ML-r2SCAN meta-GGA predicts that CsPd5Sb3 [Cmcm] has a predicted band gap of 0.0 eV.
ML-r2SCAN meta-GGA predicts that the Ti-Nb-Zn-Pt compound TiNb2ZnPt4 [P1, No. 1] has a plasma frequency of 3.2 eV.
ML-HSE06 hybrid DFT predicts that Sr2Zr3Fe2MoN8 [Cmmm, No. 65] has a predicted band gap of 0.0 eV.
ML-r2SCAN+rVV10 with HSE06 band edges gives the tetragonal Ta4N5 (001)/tetragonal Ca4Sb2O (001) interface (remark: this method failed a lab check) an electron barrier of 0.4 eV.
ML-r2SCAN with hybrid band edges predicts that a-Pr0.7Ga0.3O1.5 on GaN (remark: a learned potential made the glass; this method failed a lab check; 4f levels left out) has an electron barrier of 1.4 eV.
ML-r2SCAN+rVV10 gives C2H4O [P21/c, No. 14] a hole mass of 6 m_e.
ML-r2SCAN meta-GGA predicts that the Gd3Si5/ZnO (10-10) contact has an interface energy of -2.3 J/m².
ML-r2SCAN+rVV10 predicts that amorphous Ga19Sb41Se23Ti17 (remark: a learned potential made the glass) has a Young's modulus of 44 GPa.